ML-r2SCAN+rVV10 predicts that LiIn4AlSe8 (P-42m) (at 300 K) has a heat capacity weighted anharmonic linewidth percent of frequency of 1.17.
ML-DFT-HSE06 predicts that MnNb2O6 (Pbcn) has a predicted least direct gap of 3.55 eV.